A fitted model's guesses (not calculations).

ML-r2SCAN+rVV10 predicts that PdP2 (0001) (P-3m1) has a surface energy of 0.71 J/m2.

ML-r2SCAN predicts that VAg2 (11-20) (P3m1) has a surface energy of 1.31 J/m2.